{"formula": "Ca4Ir3WTe14", "sg": "R-3m, rhombohedral", "case": "point defect V_Te^{0}, Te-rich chemical potentials", "xc": "ML-DFT (r2SCAN)", "E_form [eV]": 0.70}